Rough figures, taken from calculations and perturbed at random

Formula, Space group, System, Functional, Result
hafnium dioxide, Pca2₁, La(Hf)–Mg(Hf) pair, approximate HSE06, "binding energy Eb ((La(Hf)-Mg(Hf))³⁻ formed from La(Hf)⁻ + Mg(Hf)²⁻, positive means attraction) -0.14 eV"
beta-Ga2O3, C2/m, Mg on Ga's site next to Sn on Ga's site, approximate HSE06, "binding energy Eb (Fermi energy at the conduction band edge, positive means attraction) 0.1 eV"